Within ML-r2SCAN, BiTi2Zr14S17 (R-3m) is found to have an interband ε2 (2 eV) of 11. Within ML-r2SCAN, MoTa2B6 (P6/mmm) is found to have an interband ε2 (2 eV) of 17.